Estimated by a model fitted to DFT

Compound	Functional	Work of interfacial separation [J m⁻²]
P4/mmm SrNb$_{4}$O$_{6}$(001) deposited on Pm$\bar{3}$m RuAl(100)	ML-predicted r²SCAN+rVV10	3.51
Cmc2$_{1}$ Rb$_{2}$S$_{3}$(010) deposited on Fm$\bar{3}$m CdO(100)	ML-predicted r²SCAN+rVV10	0.5